Na$_{5}$SeF$_{2}$ (Cm, no. 8) | ML-r2SCAN | free-carrier plasma energy without interband screening 2.21 eV
La$_{6}$Al$_{2}$In$_{2}$N (P1, no. 1) | ML-r2SCAN | ρλ along the worst axis 59 ×10⁻¹⁶ Ω m²
Rb3La2Tl3Bi4S12 (P-1) | ML-r2SCAN+rVV10 | V/N 28.9 Å^3/atom
Rb2CeUSe6 (Fm-3m) | ML-r2SCAN + SOC | band gap E$_{g}$ including spin-orbit coupling (r2SCAN) 0.14 eV
CuAgBi$_{2}$O$_{8}$ (Pbam, no. 55) | ML-r2SCAN | mean phonon frequency 317 1/cm
Rb2Li14Zr3O14 (Immm) | ML-r2SCAN | E$_{ZPE}$ 71.7 meV per atom
Cs$_{4}$Hg$_{3}$Pt$_{2}$IBr$_{12}$ (P6$_{3}$/mmc, no. 194) | ML-r2SCAN+rVV10 | cohesive energy per atom 2.69 eV atom⁻¹
Ba3Al3Si2 (Pmma) | ML-r2SCAN | absorptive part of the interband relative permittivity at 0.75 eV 16.9
Ba$_{6}$Dy$_{2}$In$_{2}$Se$_{3}$S$_{9}$(101) slab (P-1, no. 2), from the bulk band edges | ML-HSE06 (remark: 4f levels left out) | electron affinity χ 2.11 eV
Nb$_{3}$ScS$_{3}$ (R-3c, no. 167) | ML-HSE06 | estimated band gap including spin-orbit coupling 0.01 eV
Cs$_{6}$Al$_{6}$Zn$_{3}$SiO$_{17}$ (P2$_{1}$, no. 4) | ML-r2SCAN shifted to the HSE06 gap | estimated energy difference ΔE (absorption onset minus band gap) 0.580 eV
interface of Al$_{0.375}$Ga$_{0.625}$P with GaP (substrate: InP(001)) | ML-HSE06 + SOC | estimated band gap E$_{g}$ of Al$_{0.375}$Ga$_{0.625}$P 1.02 eV